Estimates, from a fitted model

# ML-estimated microhardness [GPa]; ML-estimated bulk modulus [GPa]; ML-estimated formation enthalpy [eV per atom]; ML-estimated Debye temperature Θ_D [K]; ML-estimated isotropic shear modulus [GPa]
Sn-Tl compound Sn0.4Tl0.6 | 0.53, 36.5, -0.01, 98.7, 8.3
NdCuSnS3 | 2.17, 52, -1.22, 260, 29.0
tantalum molybdenum boride (Ta0.15Mo0.85B2) | 19.8, 287, -0.44, 745, 197
gadolinium silver sulfide (GdAg3S4) | 1.21, 60, -0.79, 201, 19.3
monoclinic AsAuO4 (C2/c) | 3.94, 24.1, -0.82, 201, 15.3
Cu3Cl2O2 (I213) | 2.36, 53, -0.81, 261, 19.8
Zr0.95Te0.05W2 | 9.8, 227, -0.07, 320, 91
gadolinium nickel boride (GdNi4.39B0.61) | 6.3, 153, -0.37, 375, 70
orthorhombic terbium dysprosium yttrium boride (TbDyYB3) (Pnma) | 7.0, 99, -0.54, 389, 65
Rb4Cl2S | 0.450, 15.7, -1.75, 164, 7.8
magnesium neodymium silicide (MgNd2Si2) | 5.4, 72, -0.74, 358, 52
Sr3N2 | 3.45, 61, -0.70, 292, 27.1
Ti-Co-Ni-W compound TiCoNiW | 6.1, 215, -0.22, 320, 71
Ag0.3Cu0.7SbS2 | 2.07, 43.9, -0.30, 244, 22.8
monoclinic MnBa2S2ClO8 (P21) | 2.35, 53, -2.43, 322, 25.5
lanthanum aluminum silicide (LaAl1.5Si0.5) | 5.2, 74, -0.65, 380, 53
europium lanthanum silver sulfide (EuLaAgS3) | 1.80, 56, -1.92, 246, 28.2
neodymium calcium germanide (Nd2.77Ca2.23Ge4) | 4.02, 62, -0.87, 288, 41.4
mercury platinum sulfide (HgPt2S3) | 2.39, 78, -0.37, 187, 25.2
Ba8O10.4Ge35.6 | 4.59, 51, -0.87, 255, 28.3
ScRh3B0.9C0.1 | 9.8, 208, -0.74, 400, 94
Ba-Sr-Zn compound Ba0.96Sr0.04Zn | 0.99, 20.1, -0.20, 165, 12.0
W23B6 | 17.9, 358, -0.13, 400, 166
Nb9.12Co3.88 | 8.7, 205, -0.12, 350, 65
titanium phosphide (TiP2) | 9.8, 151, -0.88, 641, 99
Yb0.92Y0.08 (Fm-3m) | 0.306, 18.1, -0.06, 119, 10.9
hexagonal magnesium titanium nitride (MgTi4N3) (P63/mmc) | 4.99, 196, -1.52, 708, 122
hafnium titanium molybdenum carbide (HfTiMoC3) | 25.2, 265, -0.76, 658, 189
cubic Li-In-Tl compound Li2InTl (F-43m) | 1.09, 37.1, -0.28, 188, 15.6
La5BrO7 | 4.88, 98, -3.69, 340, 44.5
tungsten platinum boride (W0.94Pt0.06B4.2) | 34.9, 282, -0.24, 758, 226
Pt-Cu-Pb compound Pt2.53Cu0.47Pb | 2.66, 170, -0.20, 199, 47.7